Predictions of a model fitted to DFT for real and hypothetical materials (not calculations)

Formula; Space group; Functional; Abbe number
monoclinic F6SbY; C2, monoclinic; ML-r2SCAN+rVV10 shifted to the HSE06 gap; 40.5
Fr3Al2H9; P63/mmc; ML-r2SCAN shifted to the HSE06 gap; 29.0
monoclinic MoO12Tl2W3; C2/m, monoclinic; ML-r2SCAN shifted to the HSE06 gap; 11.8
triclinic BrClF7O2Sb; P1, triclinic; ML-r2SCAN+rVV10 shifted to the HSE06 gap; 23.4
trigonal Cl6RbTmZn; P-31c, trigonal; ML-r2SCAN+rVV10 shifted to the HSE06 gap; 43.7
monoclinic AlF11FeMg2Na; P21/m, monoclinic; ML-r2SCAN+U shifted to the HSE06 gap; 64
orthorhombic Hf2N2S; Immm, orthorhombic; ML-r2SCAN shifted to the HSE06 gap; 14.0
orthorhombic Ca4Lu2O7; Iba2, orthorhombic; ML-r2SCAN with independent particles and HSE06's gap; 42.1